the Li(100)/ScPd3(100) interface was studied in ML-r2SCAN+rVV10 (remark: this method failed a lab check), where its work per unit area to separate the interface into two free surfaces equals 2.63 J m-2.

the Ta(100)/monoclinic BiVO4(110) interface was studied in ML-r2SCAN+rVV10 (remark: this method failed a lab check), where its work per unit area to separate the interface into two free surfaces equals 3.00 J m-2.

the SrBi2O4(100)/GaSb(110) interface was studied in ML-r2SCAN+rVV10 (remark: this method failed a lab check), where its work per unit area to separate the interface into two free surfaces equals 0.31 J m-2.

the OsAs2(010)/Si(100) interface, fit 2 was studied in ML-r2SCAN+rVV10 (remark: this method failed a lab check), where its work per unit area to separate the interface into two free surfaces equals 2.11 J m-2.

the cubic LaAlO3(110)/LaTaO4(100) interface was studied in ML-r2SCAN+rVV10 (remark: this method failed a lab check), where its work per unit area to separate the interface into two free surfaces equals 1.40 J m-2.

the FeCo(110)/LaB6(111) interface, fit 2 was studied in ML-r2SCAN+rVV10 (remark: this method failed a lab check), where its work per unit area to separate the interface into two free surfaces equals 2.90 J m-2.

the CdTe(110)/MoSe2(0001) interface was studied in ML-r2SCAN+rVV10 (remark: this method failed a lab check), where its work per unit area to separate the interface into two free surfaces equals 0.21 J m-2.

Within ML-r2SCAN+rVV10, Pnma Sr2Ge(100) on Pnnm InS(100) (remark: this method failed a lab check) is found to have a work per unit area to separate the interface into two free surfaces of 1.14 J m-2.

the LaCu2(0001)/ZrSi2(001) interface was studied in ML-r2SCAN+rVV10 (remark: this method failed a lab check), where its work per unit area to separate the interface into two free surfaces equals 2.79 J m-2.

Within ML-r2SCAN+rVV10, Pm-3m MgPd(110) on P21/c Ca3WO6(010) (remark: this method failed a lab check) is found to have a work per unit area to separate the interface into two free surfaces of 1.36 J m-2.

Within ML-r2SCAN+rVV10, the CaAl4O7(110)/AlInP2(001) [zincblende (100)] interface (remark: this method failed a lab check) is found to have a work per unit area to separate the interface into two free surfaces of 1.37 J m-2.

Fm-3m Au(111) on Pnma BaCu2Se2(101) was studied in ML-r2SCAN+rVV10 (remark: this method failed a lab check), where its work per unit area to separate the interface into two free surfaces equals 1.27 J m-2.

Within ML-r2SCAN+rVV10, the NdS(100)/PrMg(111) interface (remark: this method failed a lab check) is found to have a work per unit area to separate the interface into two free surfaces of 1.24 J m-2.

the ZrN(100)/FeP2(010) interface was studied in ML-r2SCAN+rVV10 (remark: this method failed a lab check), where its work per unit area to separate the interface into two free surfaces equals 1.98 J m-2.

Pnma SrTa2O6(001) on R-3m Ba2NF(0001) was studied in ML-r2SCAN+rVV10 (remark: this method failed a lab check), where its work per unit area to separate the interface into two free surfaces equals 1.08 J m-2.

Within ML-r2SCAN+rVV10, the MgCl2(0001)/SrGa4(112) interface (remark: this method failed a lab check) is found to have a work per unit area to separate the interface into two free surfaces of 0.26 J m-2.